Provenance: each value below was estimated by a machine-learned model emulating the named method, and none was calculated or measured. Some random noise has been added.

The ML-HSE06 prediction for the neutral binding energy (referenced to the two isolated neutral defects, positive if pairing is favoured) of the nearest-neighbour pair of a single Ru interstitial and a single vanadium interstitial in rhombohedral LaAlO3 is 1.1 eV.
For rutile TiO2 containing an extra O atom between lattice sites and one B atom in an interstitial position as nearest neighbours (remark: all defects neutral), we find the ML-HSE06 binding energy to be 2.30 eV.
Within ML-HSE06, the neutral binding energy (referenced to the two isolated neutral defects, positive if pairing is favoured) for a single Na interstitial paired with one H atom in an interstitial position at nearest-neighbour distance in tetragonal SrTiO3 comes to about 0.9 eV.
As for a single Nb atom replacing Al directly beside Mn at an interstitial site in zinc-blende AlAs, the pairing energy (isolated neutral defects minus neutral pair, positive if bound) with ML-HSE06 comes out at about 1.4 eV.
As for the As-on-S substitution and the Zn vacancy on neighbouring sites in zinc-blende ZnS (remark: all defects neutral), the pairwise binding energy with ML-HSE06 comes out at 1.3 eV.
The pairing energy (isolated neutral defects minus neutral pair, positive if bound) that ML-HSE06 assigns to a pair of adjacent defects in monoclinic HfO2 comprising the N_i defect and substitutional Bi on the O site is 3.5 eV.
In the ML-HSE06 description of the 1NN complex of one Sc atom in an interstitial position with a single In atom replacing Ga in zinc-blende GaAs, the pair binding energy (neutral charge states, negative if unbound) is 0.04 eV.
Modelling ZnO with a vacancy on the O sublattice sitting right next to the C_i defect with ML-HSE06, one finds that the pair dissociation energy (energy needed to split the neutral pair into isolated neutral defects) is 2.1 eV.
The ML-HSE06 number for the binding energy (drop in energy from two distant neutral defects to one neutral pair) of Se substituting for O directly beside Nb at an interstitial site in bixbyite In2O3 is 0.0 eV.
When an adsorbed S atom in the first coordination shell of an added Li atom on top of the layer in monolayer MoSe2 (remark: all defects neutral) is treated with ML-HSE06, the binding energy is 1.6 eV.
